| Crystal | Space group | System | Theory | Result |
|---|---|---|---|---|
| (103)-oriented Pd₇GaGe₂ surface | No. 139 | - | an ML model of the study of adsorption in HSE06+D4 (starting from r²SCAN+rVV10's structures) | ΔE_O* (HSE06+D4) 1.03 eV |
| (111)-oriented Cu₃CrTe₄ surface | No. 215 | - | an ML model of the study of adsorption in HSE06 (starting from r²SCAN+rVV10's structures) | HSE06 adsorption energy of S -0.33 eV |
| Ta4GeSi7 | P3212 | (0001) surface | ML-RPBE | adsorption energy of atomic oxygen at the GGA-RPBE level -1.05 eV |
| (111̄)-oriented Pr₃Cu₃Bi₄Sb₂ surface | No. 10 | - | ML-r2SCAN meta-GGA | meta-GGA (r2SCAN) adsorption energy for *O -0.64 eV |
| LiSbSe2 | Pnma | (102) surface | ML-RPBE | adsorption energy of atomic nitrogen at the GGA-RPBE level 2.01 eV |
| CsTi16C8Ga4Se8 | P-6m2 | (10-11) surface | ML-RPBE | adsorption energy of atomic nitrogen at the GGA-RPBE level -0.95 eV |
| LaCaVO | Fm-3m | (110) surface | ML-RPBE | adsorption energy of atomic hydrogen at the GGA-RPBE level -0.73 eV |
| CuAu11 | Cmcm | (170) surface | ML-RPBE | adsorption energy of atomic chlorine at the GGA-RPBE level -0.18 eV |
| (112)-oriented PdCu₃ surface | No. 139 | - | ML-r2SCAN meta-GGA | r2SCAN-calculated adsorption energy E_ads for H₂O -0.41 eV |
| Ta4NiTeW2Au | Cmmm | (010) surface | ML-r2SCAN meta-GGA | r2SCAN-calculated adsorption energy E_ads for CO -0.38 eV |
| (110)-oriented antimony(III,V) oxide surface | No. 136 | - | ML-RPBE | adsorption energy of atomic hydrogen at the GGA-RPBE level -0.41 eV |
| (0001)-oriented AlZr₄S₈ surface | No. 166 | - | an ML model of the study of adsorption in HSE06+D4 (starting from r²SCAN+rVV10's structures) | CO adsorption energy (HSE06+D4) -1.03 eV |